{"formula": "amorphous Ge16S58Sb26", "xc": "ML-r²SCAN+rVV10", "remark": "a learned potential made the glass", "formation energy relative to the pure elements [eV per atom]": -0.2}
{"formula": "Si0.79B0.11Al0.1OxNy glass (N/(N+O) = 0.49)", "xc": "ML-r²SCAN+rVV10", "remark": "a learned potential made the glass", "formation energy relative to the pure elements [eV per atom]": -1.9}
{"formula": "amorphous Al64Ti20Hf16 oxynitride with 22% N", "xc": "ML-r²SCAN+rVV10", "remark": "a learned potential made the glass", "formation energy relative to the pure elements [eV per atom]": -2.9}
{"formula": "TiO2-Ta2O5-ZrO2 glass (20.2 mol% ZrO2 and 12.4 mol% Ta2O5, balance TiO2)", "xc": "ML-r²SCAN+rVV10", "remark": "a learned potential made the glass", "formation energy relative to the pure elements [eV per atom]": -3.3}
{"formula": "amorphous Ta71Al19Zr10 oxide", "xc": "ML-r²SCAN+rVV10", "remark": "a learned potential made the glass", "formation energy relative to the pure elements [eV per atom]": -3.1}
{"formula": "amorphous Si72Sb28 oxide", "xc": "ML-r²SCAN+rVV10", "remark": "a learned potential made the glass", "formation energy relative to the pure elements [eV per atom]": -2.5}
{"formula": "amorphous Fe88H8Ta4 at 2.428 g/cm³", "xc": "ML-r²SCAN+rVV10", "remark": "a learned potential made the glass", "formation energy relative to the pure elements [eV per atom]": 0.3}
{"formula": "N41Ta59 glass (2.481 g/cm3)", "xc": "ML-r²SCAN+rVV10", "remark": "a learned potential made the glass", "formation energy relative to the pure elements [eV per atom]": -0.8}
{"formula": "amorphous Si42Al23Ba23Sr12 oxynitride with 50% N", "xc": "ML-r²SCAN+rVV10", "remark": "a learned potential made the glass", "formation energy relative to the pure elements [eV per atom]": -2.2}
{"formula": "Co45Fe55 glass (2.895 g/cm3)", "xc": "ML-r²SCAN+rVV10", "remark": "a learned potential made the glass", "formation energy relative to the pure elements [eV per atom]": 0.3}
{"formula": "Al67N33 glass (2.268 g/cm3)", "xc": "ML-r²SCAN+rVV10", "remark": "a learned potential made the glass", "formation energy relative to the pure elements [eV per atom]": -0.8}
{"formula": "amorphous Cu79Bi21 oxide", "xc": "ML-r²SCAN+rVV10", "remark": "a learned potential made the glass", "formation energy relative to the pure elements [eV per atom]": -1.1}
{"formula": "non-crystalline Al₂O₃-SrO (molar ratio 65.3:34.7)", "xc": "ML-r²SCAN+rVV10", "remark": "a learned potential made the glass", "formation energy relative to the pure elements [eV per atom]": -3.3}
{"formula": "amorphous Fe84B9Y7", "xc": "ML-r²SCAN", "remark": "a learned potential made the glass", "formation energy relative to the pure elements [eV per atom]": 0.1}
{"formula": "amorphous Mo48Zr41Sc11 oxide", "xc": "ML-r²SCAN+rVV10", "remark": "a learned potential made the glass", "formation energy relative to the pure elements [eV per atom]": -2.9}
{"formula": "amorphous Ni73Si18B9 oxynitride with 14% N", "xc": "ML-r²SCAN+rVV10", "remark": "a learned potential made the glass", "formation energy relative to the pure elements [eV per atom]": -1.7}